Rough figures, taken from calculations and perturbed at random

Task: estimate the approximate HSE06 result for the F_C-Mg_Si pair in 4H-SiC.
Answer: binding energy (positive if they attract) (Fermi level at the conduction band's bottom) 2.25 eV

Q: What does approximate HSE06 give for the Sc_Zr-Y_Zr pair in monoclinic ZrO2 (remark: the host may rearrange around Sc_Zr–Y_Zr(0))?
A: The E_B (neutral) is 1.73 eV.

Q: What does approximate HSE06 give for a nearest-neighbor pair of a gold atom occupying a silicon site and aluminum replacing a silicon atom in silicon?
A: The energy released by the reaction Al_Si(-1) + Au_Si(-1) → Al_Si–Au_Si(-2) is 0.66 eV.

Task: estimate the approximate HSE06 result for a nearest-neighbor pair of an extra, interstitial hydrogen atom and niobium replacing a tungsten atom in 2H-WS2 [P63/mmc].
Answer: binding energy of the pair in charge state 0 0.31 eV

Task: estimate the approximate HSE06 result for a nearest-neighbor pair of N on the O site and B at a Si site in HfSiO4 [I41/amd].
Answer: complex binding energy with E_F at mid-gap -0.59 eV

Task: estimate the approximate HSE06 result for the N interstitial immediately neighbouring substitutional B on the Al site in wurtzite AlN.
Answer: energy released by the reaction B_Al(0) + N_i(+1) → B_Al–N_i(+1) 1.16 eV

Task: estimate the approximate HSE06 result for substitutional Sn on the In sublattice paired with a P vacancy in ZB InP.
Answer: binding energy of the pair in charge state 0 1.07 eV

Task: estimate the approximate HSE06 result for Cl occupying one O site paired with C substituting for Al at nearest-neighbour distance in α-Al2O3 (remark: C_Al–Cl_O can rearrange into a lower defect).
Answer: binding energy for C_Al(0) + Cl_O(+1) → C_Al–Cl_O(+1) 1.46 eV

Q: What does approximate HSE06 give for the nearest-neighbour configuration of Li substituting for Ga and one S atom in place of a host N atom in wurtzite GaN?
A: The binding energy (positive if they attract) (Li_Ga(0) + S_N(+1) → Li_Ga–S_N(+1)) is 1.08 eV.

Task: estimate the approximate HSE06 result for Li on Zn's site next to Na on Zn's site in wurtzite ZnO (remark: Li_Zn probably holds its hole too weakly here; a level of Na_Zn may be missing).
Answer: binding energy when E_F lies at mid-gap -0.31 eV

Q: What does approximate HSE06 give for substitutional strontium on the hafnium sublattice paired with a V_O vacancy in HfZrO4 [Pc] (an ordered alloy)?
A: The pair binding energy (Sr_Hf(-2) + v_O(+2) → Sr_Hf–v_O(0)) is 1.3 eV.

Q: What does approximate HSE06 give for the nearest-neighbour pair of the C_N substitutional defect and the C-on-N substitution in bulk hexagonal BN?
A: The binding energy (positive if they attract) (Fermi level at the valence band's top) is 0.14 eV.

Task: estimate the approximate HSE06 result for an O atom at an interstitial site beside Mg substituting for Zn in crystalline InGaZnO4, with Ga and Zn ordered in rows.
Answer: complex binding energy, Mg_Zn(0) + O_i(+1) + h⁺ → Mg_Zn–O_i(+2) 0.21 eV

Q: What does approximate HSE06 give for an extra Cu atom between lattice sites next to one Ga atom in place of a host Si atom in α-quartz SiO2?
A: The neutral-state association energy is 7.07 eV.

Task: estimate the approximate HSE06 result for Zr substituting for Ga directly beside the In_Ga substitutional defect in β-Ga2O3.
Answer: binding energy evaluated at the conduction band's bottom -0.15 eV

Task: estimate the approximate HSE06 result for a nearest-neighbor pair of a missing tin atom and fluorine in place of one oxygen atom in alpha-SnO [P4/nmm].
Answer: binding energy with the Fermi level at the conduction band's bottom 0.76 eV

Task: estimate the approximate HSE06 result for Al on Si's site next to Al on Si's site in orthorhombic Si2N2O.
Answer: neutral-state association energy -0.19 eV

Task: estimate the approximate HSE06 result for a nearest-neighbor pair of the O vacancy and Si replacing a Sc atom in cubic Sc2O3 [Ia-3].
Answer: energy released by the reaction Si_Sc(+1) + v_O(0) → Si_Sc–v_O(+1) 0.63 eV

Q: What does approximate HSE06 give for the Al_Hf-Nb_Hf pair in monoclinic HfO2 [P21/c]?
A: The neutral-state association energy is 3.63 eV.

Task: estimate the approximate HSE06 result for a Si_Ga substitution beside C at an As site in CuAu-I ordered InGaAs2 (an ordered alloy) (remark: C_As–Si_Ga(0) can rearrange into a lower defect).
Answer: pair binding energy for a Fermi level at mid-gap 0.47 eV

Q: What does approximate HSE06 give for Cu on Ga's site next to Te on As's site in cubic GaAs?
A: The binding energy (positive if they attract) (between neutral defects) is 1.79 eV.

Q: What does approximate HSE06 give for a nearest-neighbor pair of a H_i interstitial and a N atom occupying an O site in cubic Y2O3 [Ia-3] (remark: the host may rearrange around N_O–H_i(+5); N_O–H_i(+5) may not be converged)?
A: The binding energy evaluated at the host's own trapped hole's level is -0.77 eV.

Task: estimate the approximate HSE06 result for a single O interstitial adjacent to the O_i defect in diamond-cubic Ge.
Answer: Fermi-level-dependent binding energy at the conduction band's bottom 0.64 eV

Task: estimate the approximate HSE06 result for the O monovacancy adjacent to Sr on the La sublattice in rhombohedral perovskite LaAlO3.
Answer: charge-neutral pair binding energy 3.76 eV

Q: What does approximate HSE06 give for the Se_S substitutional defect as a nearest neighbour of Ti on the Mo sublattice in 2H-MoS2?
A: The binding energy (positive if they attract) (Se_S(0) + Ti_Mo(-1) → Se_S–Ti_Mo(-1)) is 0.18 eV.

Q: What does approximate HSE06 give for the Nb_W-V_W complex in 2H-WSe2 [P63/mmc]?
A: The binding energy at E_F = the valence band's top is 0.51 eV.

Q: What does approximate HSE06 give for the Ga_In-Ga_In complex in bixbyite In2O3 [Ia-3]?
A: The charge-conserving binding energy for Ga_In(0) + Ga_In(+1) → Ga_In–Ga_In(+1) is -0.09 eV.